# A fitted model's guesses for possibly hypothetical materials

compound; symmetry; functional; shear modulus [GPa]
W2Y2O7; C2/m; ML-r2SCAN+U; 86
Ti4N2O11; P-1; ML-r2SCAN+U; 39.7
HfMn2O4; Imma; ML-DFT (r2SCAN); 50
Mg5Zn3Cd2P5N15; P1; ML-DFT (r2SCAN); 83
Al2Ni2SrSi; Cmmm; ML-DFT-PBEsol; 59
Ta4VMo2Sn2; I4/mmm; ML-DFT (r2SCAN); 66
Zn2Ba3O5; Pbcn; ML-DFT (r2SCAN); 36.4
PdCo24Pt7; Pm-3m; ML-DFT (r2SCAN); 83
Ga3RhTa2; P6_3/mmc; ML-DFT (r2SCAN); 98
Zn4Al2MgTe6S2; P-1; ML-r2SCAN+rVV10; 21.3
Sn2ZnP2; I4_1/amd; ML-r2SCAN+rVV10; 31.6
Cu3Ta9As4SeS21; Cm; ML-DFT (r2SCAN); 28.9